Estimates, from a fitted model

Table. ML-estimated lattice parameter a [Å].
hexagonal Na₂Ni₁₂P₇ [P-6, hexagonal] is 9.40
tetragonal IrOP [P4/nmm, tetragonal] is 5.365
rhombohedral Ir₄P₂Se₈ [R-3, rhombohedral] is 9.37
HoHSn0.85Pd0.15 [I4/mmm] is 5.596
hexagonal P₀.₁Ti₀.₉CuSn [P6₃mc, hexagonal] is 6.31
NaSbZn4O7 [P63mc] is 5.438
tetragonal cesium tetrafluoromanganate(II) (Cs₂MnF₄) [I4/mmm, tetragonal] is 4.531
cubic Co₀.₂Cu₀.₈Pt₃ [Pm-3m, cubic] is 3.849
Ba2Mn2S2OF2 [I4/mmm] is 4.213
NaTbSe2 [R-3m] is 4.128
YB0.13Rh3C0.87 [Pm-3m] is 4.110
CrO [Fm-3m] is 3.858
tetragonal Br₁₂Cs₄LaSb [I4₁/amd, tetragonal] is 11.11
tetragonal CaLa₃Pt₈ [P-4m2, tetragonal] is 7.51
tetragonal Al₂Ba₃F₂O₅ [I4/mmm, tetragonal] is 4.333
Sc6TeS12 [R-3] is 9.30
Pd0.77Mo0.23 [Fm-3m] is 5.063
cubic CoEu₀.₃O₀.₇₄Y₂.₇ [Pm-3m, cubic] is 9.56
K3Tb2F9 [P-3m1] is 6.46
cubic Nb₀.₇₉Hf₀.₂₁ [Im-3m, cubic] is 3.575
cubic Cd₀.₉Ga₀.₁O [Fm-3m, cubic] is 6.048
hexagonal TaV₀.₇₂Fe₁.₂₈ [P6₃/mmc, hexagonal] is 5.098
tetragonal Cu₂NbO₆Tb [I4/m, tetragonal] is 6.32
MnYFe2 [Fm-3m] is 5.966
InAg2F [Fm-3m] is 4.599
GdVSi [P4/nmm] is 3.982
Pr12V [I4/mmm] is 9.07
cubic Ce₂.₉₇Nd₀.₀₃InO₀.₈₇ [Pm-3m, cubic] is 5.031
YbB2ClO4 [P4/mmm] is 5.430
rhombohedral Al₇CeIr₃ [R-3c, rhombohedral] is 8.77
hexagonal Ga₂Ru₃Tb [P6/mmm, hexagonal] is 5.562
NdAlCu2 [Fm-3m] is 6.66